# Output of a DFT surrogate for real and hypothetical materials

formula, symmetry, functional, transport spin polarization Pt [%]
Ni3Se2Te2, "R-3m, No. 166", ML-DFT-r2SCAN, 20